Calculated results with some random noise added

formula; system; theory; binding energy for E_F pinned at mid-gap [eV]
hexagonal La2O3; substitutional Zr on the La sublattice beside F substituting for O; approximate HSE06; 0.35